# Values estimated by a neural network for materials that may not exist (not calculations)

ML-DFT-r2SCAN run on orthorhombic MgRh (No. 63) finished: phonon-limited resistivity at 300 K = 9.6 μΩ cm
ML-PBEsol + spin-orbit coupling run on hexagonal Sr2MgTi3Fe6 (No. 186) finished: phonon-limited resistivity at 300 K = 86 μΩ cm
ML-DFT-PBEsol run on orthorhombic YInSi (No. 63) finished: phonon-limited resistivity at 300 K = 19.3 μΩ cm
ML-DFT-PBEsol run on FeNi3 (Pm-3m) finished: phonon-limited resistivity at 300 K = 2.12 μΩ cm